Within ML-r2SCAN+rVV10, CoAl(110) in contact with CaO(110) (remark: this method failed a lab check) is found to have a separation work of 1.7 J/m².

Al incorporated on the Ge sublattice (Al_{Ge}) in B1 Ge1 Li1 O4 (I-4) was studied in ML-r2SCAN with HSE06 band edges (remark: further charges may be stable), where its E(0/−1) - E_VBM equals 2.2 eV.

Cl6 Mn1 Rb1 Sc1 (P21/c) was studied in ML-r2SCAN+U+rVV10, where its formation energy equals -2.1 eV per atom.

Within ML-r2SCAN with HSE06 band edges, Mn incorporated on the Bi sublattice (Mn_{Bi}) in Bi2 O7 W1 (Pc) (under the most favorable growth conditions for the defect) (remark: further charges may be stable) is found to have a formation energy with the Fermi level at midgap of 1.4 eV.

Within ML-r2SCAN, Br8 K6 Sr1 (Fm-3m) is found to have an electron effective mass of 0.4 m₀.

Bi1 Ca1 Mg4 Sb3 Sr1 (P21/m) was studied in ML-r2SCANh, where its estimated band gap equals 1.4 eV.

Interstitial O in Y4PdO7 (P-1) was studied in ML-HSE06 (remark: further charges may be stable), where its E(+1/0) - E_VBM equals 0.3 eV.

Within an ML model of a dielectric-dependent hybrid with spin–orbit coupling, a CaSn0.5Ge0.5O3/La0.5Y0.5Al0.75Ga0.25O3 heterostructure on PrScO3(001) (remark: this method failed a lab check) is found to have a CBM of La0.5Y0.5Al0.75Ga0.25O3 relative to CaSn0.5Ge0.5O3 of 2.8 eV.